Machine-learning estimates (not simulated directly):

When a (001)-oriented BeSrTeSe surface [I2_12_12_1] is calculated with ML-r2SCAN+rVV10, the ionization energy is 5.0 eV.
We ran ML-r²SCAN on H and W on each other's sites in ScWO3(OH)3 [P6_3] (charge: 0) and found that its energy to exchange two nearby atoms is 4.6 eV.
We ran ML-r2SCAN+rVV10 on amorphous In-Ga-Sn-O (cation ratio In:Ga:Sn = 46:41:13) (remark: a learned potential made the glass) and found that its density is 6.3 g/cm³.
When Ag11V4O16 [P1] is calculated with ML-r2SCAN+U, the shear modulus is 12 GPa.
When rhombohedral MgTiO3 (10-14)/rhombohedral Bi2Se3 (0001) is calculated with ML-r2SCAN+rVV10 with HSE06 band edges, the valence offset (film less substrate) is -2.5 eV.
We ran ML-r2SCAN with HSE06 band edges on CaAg on Ga2AsSb(110) (remark: this method failed a lab check) and found that its electron barrier is 0.0 eV.
When the (110) face of Zr4PtZn3 intermetallic [Pmm2] is calculated with ML-r²SCAN, the adsorption energy of O by r2SCAN is -3.0 eV.
We ran ML-r²SCAN on amorphous scandium zirconium phosphorus oxide (Zr/(Sc+Zr+P) = 0.2, P/(Sc+Zr+P) = 0.18) (remark: a learned potential made the glass) and found that its static dielectric constant is 16.